Estimates for ideal, clean interfaces

According to surrogate r²SCAN+rVV10, P-6m2 MoP(10-11) on C2/m HgCdO2(100) (remark: this method failed a lab check: work of separation) has a work per unit area to separate the interface into two free surfaces of 2.09 J m-2. According to surrogate r²SCAN+rVV10, Fm-3m K2PdCl6(111) on P-62m CaAgP(0001) has a work per unit area to separate the interface into two free surfaces of 1.45 J m-2. According to surrogate r²SCAN+rVV10, the LaGa2(10-12)/BaO(100) interface (remark: this method failed a lab check: work of separation) has a work per unit area to separate the interface into two free surfaces of 1.03 J m-2. At the surrogate r²SCAN+rVV10 level, P43212 SiO2(101) on Cmce LaOS(110) shows a work per unit area to separate the interface into two free surfaces of 1.92 J m-2. At the surrogate r²SCAN+rVV10 level, Pnma Ru2Si(001) on P42/mnm IrO2(100) shows a work per unit area to separate the interface into two free surfaces of 3.32 J m-2. According to surrogate r²SCAN+rVV10, the Pb(001)/KBr(001) interface (remark: this method failed a lab check: a work of adhesion's change between two substrates) has a reversible work per unit area to separate the interface into two free surfaces of 0.27 J m-2. At the surrogate r²SCAN+rVV10 level, the Ca2Nb2O7(110)/GaSb(110) interface shows a work per unit area to separate the interface into two free surfaces of 0.41 J m-2. According to surrogate r²SCAN+rVV10, the Nb4N5(001)/Th(100) interface has a work per unit area to separate the interface into two free surfaces of 3.06 J m-2. According to surrogate r²SCAN+rVV10, the Nb3Ge(100)/Pd3Sn(100) interface has a work per unit area to separate the interface into two free surfaces of 4.44 J m-2. According to surrogate r²SCAN+rVV10, Cmcm YGe3(010) on R-3m CuRhO2(01-12) (remark: this method failed a lab check: work of separation) has a work per unit area to separate the interface into two free surfaces of 3.25 J m-2. At the surrogate r²SCAN+rVV10 level, the In(101)/Nb2C(0001) interface (remark: this method has passed no lab check, and failed one on pairs that react) shows a reversible work per unit area to separate the interface into two free surfaces of 3.27 J m-2. At the surrogate r²SCAN+rVV10 level, the In(101)/Ta2Si(112) interface (remark: this method has passed no lab check, and failed one on pairs that react) shows a reversible work per unit area to separate the interface into two free surfaces of 2.27 J m-2.